Output of a DFT surrogate for materials that may not exist.

NdBe3As3 [#194]
functional: ML-HSE06
heat of formation: -0.60 eV per atom

Hf2NS2 [#166]
functional: ML-r2SCAN, from the Fermi surface
average unscreened plasma frequency: 3.75 eV

MgAg(100) on calcium oxide (100)
functional: ML-r2SCAN+rVV10
remark: this method failed a lab check
W_sep: 0.79 J/m2

Mg9BeSi3O16 [#19], (001) surface plane
functional: ML-r2SCAN
surface formation energy: 1.50 J/m2

NbRe [#65], (131) surface plane
functional: ML-PBEsol
electron work function: 4.12 eV

Ba3(BO3)P [#194]
functional: ML-DD-RSH-CAM with spin-orbit coupling
estimated electronic band gap: 2.83 eV

TbTa2BeSiH4 [Cmmm]
functional: ML-r2SCAN
Drude plasma frequency calculated with r2SCAN: 4.01 eV

cobalt aluminide (110) on antimony telluride (0001)
functional: ML-r2SCAN+rVV10
remark: this method failed a lab check
W_sep: 1.19 J/m2

Pt5Rh [#123]
functional: ML-r2SCAN
ω_p: 7.22 eV

amorphous In70Al21Mg9 oxide
functional: ML-r2SCAN+rVV10
remark: a learned potential made the glass
Young's modulus of elasticity: 114 GPa

In0.25Al0.5625Ga0.1875As/Hg0.5Zn0.5S0.6875Se0.3125 heterostructure on a (110) Ge substrate
functional: ML-HSE06 + SOC
remark: this method failed a lab check
electron barrier from In0.25Al0.5625Ga0.1875As into Hg0.5Zn0.5S0.6875Se0.3125: -1.03 eV

SbN2F5 [Immm]
functional: ML-r2SCAN+rVV10
shear modulus of elasticity: 9.2 GPa